Ga(010) on Nb$_2$O$_5$(111) by ML-r²SCAN+rVV10 with HSE06 band edges → electron barrier 0.40 eV